{"compound": "RbNa₃Lu₄Hf₂O₁₂(0 0 1) surface", "space_group": "C2/m, No. 12", "method": "ML-DFT-r2SCAN", "surface energy per unit area [J/m^2]": 0.51}
{"compound": "Pb₆Y₂HfSn₂Te₁₃(1 1̄ 0) surface", "space_group": "P1̄, No. 2", "method": "ML-r2SCAN+rVV10", "surface energy per unit area [J/m^2]": 0.37}
{"compound": "Y₂Rh₃Si(1 1 0) surface", "space_group": "Pmm2, No. 25", "method": "ML-DFT-r2SCAN", "surface energy per unit area [J/m^2]": 1.62}
{"compound": "SrLaPSe(1 0 0) surface", "space_group": "P4/mmm, No. 123", "method": "ML-r2SCAN+rVV10", "surface energy per unit area [J/m^2]": 0.64}
{"compound": "Ir₃SnB(1 1 0) surface", "space_group": "Pm3̄m, No. 221", "method": "ML-DFT-r2SCAN", "surface energy per unit area [J/m^2]": 1.52}
{"compound": "BiCs2Te3", "space_group": "Immm", "system": "(001) surface", "method": "ML-r2SCAN+rVV10", "surface energy per unit area [J/m^2]": 0.24}
{"compound": "NaHgIn₃Sb₄(2 1 1) surface", "space_group": "P4̄3m, No. 215", "method": "ML-r2SCAN+rVV10", "surface energy per unit area [J/m^2]": 0.49}
{"compound": "AgBi5Nb4O18", "space_group": "Pmc21", "system": "(211) surface", "method": "ML-DFT-r2SCAN", "surface energy per unit area [J/m^2]": 0.86}
{"compound": "MgBiO2(OH)2", "space_group": "C2/c", "system": "(100) surface", "method": "ML-r2SCAN+rVV10", "surface energy per unit area [J/m^2]": 0.51}
{"compound": "Sr8La", "space_group": "I4/mmm", "system": "(001) surface", "method": "ML-DFT-r2SCAN", "surface energy per unit area [J/m^2]": 0.37}
{"compound": "ScAl(SbO₄)₂(1 0 1) surface", "space_group": "C2/m, No. 12", "method": "ML-DFT-r2SCAN", "surface energy per unit area [J/m^2]": 1.19}
{"compound": "P₄As₃(0001) surface", "space_group": "P3m1, No. 156", "method": "ML-DFT-r2SCAN", "surface energy per unit area [J/m^2]": 0.06}
{"compound": "MgNi₃Ge₂(011̄8) surface", "space_group": "R3m, No. 160", "method": "ML-DFT-r2SCAN", "surface energy per unit area [J/m^2]": 1.17}
{"compound": "La₂RhFeO₆(1 1 2̄) surface", "space_group": "C2/m, No. 12", "method": "ML-DFT-r2SCAN", "surface energy per unit area [J/m^2]": 1.33}
{"compound": "LiBaAlAs2", "space_group": "C2/m", "system": "(130) surface", "method": "ML-DFT-r2SCAN", "surface energy per unit area [J/m^2]": 0.52}
{"compound": "Sc2TeS", "space_group": "R-3m", "system": "(10-17) surface", "method": "ML-DFT (LDA)", "surface energy per unit area [J/m^2]": 0.86}
{"compound": "Sc₂CO(1 0 1) surface", "space_group": "Cmcm, No. 63", "method": "ML-DFT-r2SCAN", "surface energy per unit area [J/m^2]": 1.33}
{"compound": "Ca₂La₂Se₅(0 0 1) surface", "space_group": "Cmce, No. 64", "method": "ML-r2SCAN+rVV10", "surface energy per unit area [J/m^2]": 0.77}
{"compound": "Ni₄RhGa(0 0 1) surface", "space_group": "P1̄, No. 2", "method": "ML-DFT-r2SCAN", "surface energy per unit area [J/m^2]": 2.04}
{"compound": "Zr₃CoN(0 1 1) surface", "space_group": "Cmcm, No. 63", "method": "ML-DFT-r2SCAN", "surface energy per unit area [J/m^2]": 1.98}
{"compound": "Na₃Sr₅Nb₄V₄O₂₄(2 2 3̄) surface", "space_group": "C2, No. 5", "method": "ML-DFT-r2SCAN", "surface energy per unit area [J/m^2]": 1.15}
{"compound": "LiMg₂₆Se₂₆I(1 2 0) surface", "space_group": "Cm, No. 8", "method": "ML-DFT-r2SCAN", "surface energy per unit area [J/m^2]": 0.50}
{"compound": "RuAsSb(0 0 1) surface", "space_group": "Pmn2₁, No. 31", "method": "ML-DFT-r2SCAN", "surface energy per unit area [J/m^2]": 1.35}
{"compound": "SiTi₇Te₈Sb₈O₄₈(1 0 1̄) surface", "space_group": "P1, No. 1", "method": "ML-DFT-r2SCAN", "surface energy per unit area [J/m^2]": 0.54}